At the ML-r²SCAN level, a film of crystalline OsRu on a-HfO₂ (remark: a learned potential made the glass) shows a work of separation W_sep without relaxation of 1.62 J/m².